Surrogate-model predictions

1. Pm-3m NbO (100) on a P-3m1 SiTe2 (01-11) substrate: estimated r²SCAN+rVV10 work of separation 2.65 J/m²
2. Pm-3n W (100) on a P6/mmm ZrB2 (11-20) substrate: estimated r²SCAN+rVV10 work of separation 5.12 J/m²
3. Os(0001) on RuO2(110) (rutile structure): estimated r²SCAN+rVV10 (remark: this method has passed no lab check, and failed one on pairs that react) work of separation 2.5 J/m²
4. Cmcm SnSe (010) on a P63/mmc Na3As (0001) substrate: estimated r²SCAN+rVV10 work of separation 0.53 J/m²
5. I4/m Zr5Te4 (100) on a Pm-3m PbTiO3 (110) substrate: estimated r²SCAN+rVV10 (remark: this method failed a lab check: work of separation) work of separation 1.25 J/m²
6. P6/mmm BaAg5 (11-21) on a Pna21 CdP2 (010) substrate: estimated r²SCAN+rVV10 (remark: this method failed a lab check: work of separation) work of separation 1.27 J/m²
7. Cmcm Ta3N5(001) on Fm-3m K2S(110): estimated r²SCAN+rVV10 work of separation 1.28 J/m²
8. Pnma ZrGe (001) on an I-42d AgAlSe2 (101) substrate: estimated r²SCAN+rVV10 (remark: this method failed a lab check: work of separation) work of separation 1.16 J/m²
9. R-3c Ga2O3 (0001) on a P3121 GeO2 (10-10) substrate: estimated r²SCAN+rVV10 work of separation 1.78 J/m²
10. P-43m Cu3TaS4 (110) on a Fm-3m PbTe (110) substrate: estimated r²SCAN+rVV10 work of separation 0.7 J/m²
11. Fm-3m NbN (100) on a Pm-3m ThRh3 (110) substrate: estimated r²SCAN+rVV10 work of separation 3.21 J/m²
12. Fm-3m ErAs(100) on Pca21 ZrO2(100): estimated r²SCAN+rVV10 (remark: this method failed a lab check: work of separation) work of separation 1.09 J/m²